Estimates for ideal, clean interfaces

Within ML-estimated r2SCAN+rVV10, a CoGe (001) (C2/m)/RuS2 (100) (Pa-3) stack (remark: this method failed a lab check: work of separation) is found to have a work of separation per unit area of 2.2 J m⁻².